rhombohedral CaZnGa2AlAs3S2 (11-20) (R3m, #160) by ML-r2SCAN => surface energy σ 0.68 J m⁻²
orthorhombic Rh2VTe2 (101) (Pnma, #62) by ML-r2SCAN+rVV10 => surface energy σ 0.63 J m⁻²
rhombohedral MoS3 (molybdenum trisulfide) (R3c, #161), (11-20) slab by ML-r2SCAN => surface energy σ 0.65 J m⁻²
monoclinic Rb2BaThO4 (100) (P2/m, #10) by ML-r2SCAN => surface energy σ 0.37 J m⁻²
tetragonal W2AlSi3 (112) (P4mm, #99) by ML-r2SCAN => surface energy σ 2.37 J m⁻²
monoclinic Au2K2Se3S (20-1) (C2, #5) by ML-r2SCAN => surface energy σ 0.19 J m⁻²
monoclinic ScHf8TiN12 (10-1) (P2/m, #10) by ML-r2SCAN => surface energy σ 1.48 J m⁻²
tetragonal Ni2Pd2Au (111) (P4/mmm, #123) by ML-r2SCAN => surface energy σ 1.55 J m⁻²
triclinic K5CaNi6O12 (1-10) (P1, #1) by ML-r2SCAN+U+rVV10 => surface energy σ 0.68 J m⁻²
SiF2Cl (C2/m), (131) surface by ML-r2SCAN+rVV10 => surface energy σ 0.10 J m⁻²
monoclinic Ba2P2Te6 (011) (P2_1/c, #14) by ML-r2SCAN+rVV10 => surface energy σ 0.31 J m⁻²
CrRu4Ga3 (I4/mmm), (110) surface by ML-r2SCAN => surface energy σ 2.21 J m⁻²